Estimates, from a fitted model

# ML-estimated band gap [eV]; ML-estimated point of fusion [kelvins]
Ir2CrBiO6 = 1.21, 1636
SrS4Te = 2.12, 908
ScNaTe6P2 = 0.97, 959
monoclinic Ag2Se0.05Te2.95Mo3O16 (C2) = 2.99, 921
K6Ge2O7 = 4.50, 1230
Cd3Eu4K6O12 = 3.11, 1608
Sn3Ag6Tl10Ge4S22 = 1.90, 877
GaEuBa2Te5 = 1.13, 1304
Ga4RbGeAsSe7 = 2.04, 1133
HgTeCl = 2.17, 639
LaBi0.97Sb0.03SSeO = 0.50, 1411
K3V2AsSe11 = 1.26, 811
SnTe2Br6 = 1.86, 483
SrCl2O6 = 7.41, 626
Os2Zn2O7 = 0.17, 1511
Cu2GeSe2.6S0.4 = 1.01, 960